# Approximate values from a learned model for possibly hypothetical materials

With ML-r²SCAN+rVV10, we obtain for the (111) surface of Na2CaSnO4 (P2/m) a surface energy σ of 0.9 J/m2.
Calculations on a (100)-oriented surface of tetragonal BaMoF₈ (P422) with ML-r²SCAN+rVV10 yield a surface energy σ of 0.2 J/m2.
Calculations on a (100)-oriented surface of orthorhombic Tb₂Nb₅Ir₅Zn₃Sb₂ (Imm2) with ML-r2SCAN meta-GGA yield a surface energy σ of 1.9 J/m2.
With ML-r2SCAN meta-GGA, we obtain for a (-113)-oriented surface of triclinic Cs₃RbGe₂Te₄S₂ (P-1) a surface energy σ of 0.1 J/m2.
With ML-r2SCAN meta-GGA, we obtain for a (130)-oriented surface of tetragonal lithium antimonate (LiSbO₃) (I4₁) a surface energy σ of 1.1 J/m2.
Calculations on the (110) surface of Y3AsTe3 (I4132) with ML-r²SCAN+rVV10 yield a surface energy σ of 0.8 J/m2.
Calculations on the (112) surface of ScNb2Si4 (I4/mmm) with ML-r2SCAN meta-GGA yield a surface energy σ of 1.7 J/m2.
With ML-r2SCAN meta-GGA, we obtain for the (201) surface of Mg16Co15Ge16As (I-42m) a surface energy σ of 1.2 J/m2.